Be15CoS16 in No. 217 by ML-HSE06 with spin-orbit coupling where it matters, averaged at 300 K, over all directions → average effective mass of holes with the HSE06 hybrid functional 1.80 m_e